{"formula": "La4GeB", "sg": "Cmmm, no. 65", "xc": "ML-r2SCAN", "reflectance at a wavelength of 633 nm [%]": 54.3}
{"formula": "CaLa2Al2", "sg": "P4/mbm, no. 127", "xc": "ML-r2SCAN", "reflectance at a wavelength of 633 nm [%]": 56.1}